ML-r2SCAN+rVV10 with HSE06 band edges gives the Ca (111)/α-cristobalite-structured SiO2 (111) interface an electron barrier of 2.69 eV. ML-r2SCAN+rVV10 with HSE06 band edges predicts that the Au (001)/Ca-terminated CaSnO3 (010) interface has an electron barrier of 1.45 eV. ML-r2SCAN+rVV10 with HSE06 band edges gives Cu(111) on Sn-ended SrSnO3(010) (orthorhombic perovskite structure) an electron barrier of 1.02 eV. ML-r2SCAN+rVV10 with HSE06 band edges gives the Al3Sc (111)/diamond-structured C (111) interface an electron barrier of 3.88 eV. ML-r2SCAN+rVV10 with HSE06 band edges predicts that the Nb (110)/La2SiO5 (−101) interface has an electron barrier of 1.94 eV. ML-r2SCAN+rVV10 with HSE06 band edges predicts that the In (101)/GaPO4 (01−12) interface has an electron barrier of 2.28 eV. ML-r2SCAN+rVV10 with HSE06 band edges gives the Sn (100)/Bi2O3 (010) interface an electron barrier of 1.03 eV. ML-r2SCAN+rVV10 with HSE06 band edges gives the Pt3Sn (111)/MgGa2O4 (001) interface an electron barrier of 2.04 eV. ML-r2SCAN+rVV10 with HSE06 band edges predicts that the Ta (110)/YOF (0001) interface has an electron barrier of 2.40 eV. ML-r2SCAN+rVV10 with HSE06 band edges gives the Mg (0001)/La2O3 (0001) interface an electron barrier of 1.24 eV. ML-r2SCAN+rVV10 with HSE06 band edges gives the Ir (001)/corundum-structured Ga2O3 (11−20) interface an electron barrier of 1.16 eV. ML-r2SCAN+rVV10 with HSE06 band edges predicts that the CuZn (110)/Na2O (111) interface has an electron barrier of 2.65 eV. ML-r2SCAN+rVV10 with HSE06 band edges gives the Cu3Au (111)/quartz-structured GeO2 (0001) interface an electron barrier of 0.52 eV. ML-r2SCAN+rVV10 with HSE06 band edges predicts that the CuAu (101)/Sr-terminated SrSnO3 (010) interface has an electron barrier of 0.96 eV. ML-r2SCAN+rVV10 with HSE06 band edges predicts that Fe(110) on Sr-ended SrHfO3(010) (orthorhombic perovskite structure) has an electron barrier of 1.94 eV. ML-r2SCAN+rVV10 with HSE06 band edges gives W(110) on Sr2TiO4(001) (K2NiF4 structure) an electron barrier of -0.19 eV. ML-r2SCAN+rVV10 with HSE06 band edges predicts that the Sb (0001)/GaPO4 (01−12) interface has an electron barrier of 2.20 eV. ML-r2SCAN+rVV10 with HSE06 band edges gives Pd(111) on KCl(110) (rock salt structure) an electron barrier of 3.06 eV. ML-r2SCAN+rVV10 with HSE06 band edges gives La(111) on Ga2O3(100) (β-gallia structure) an electron barrier of -0.01 eV. ML-r2SCAN+rVV10 with HSE06 band edges gives the Pt (111)/YAlO3 (010) interface an electron barrier of 4.62 eV. ML-r2SCAN+rVV10 with HSE06 band edges predicts that the TiAl (101)/Y2SiO5 (001) interface has an electron barrier of 2.40 eV. ML-r2SCAN+rVV10 with HSE06 band edges gives the Pt3Sn (111)/4H-structured SiC (11−20) interface an electron barrier of 1.74 eV. ML-r2SCAN+rVV10 with HSE06 band edges predicts that the Pb (111)/BeO (11−20) interface has an electron barrier of 4.61 eV. ML-r2SCAN+rVV10 with HSE06 band edges predicts that the Hf (0001)/Zr-terminated CaZrO3 (010) interface has an electron barrier of 1.33 eV.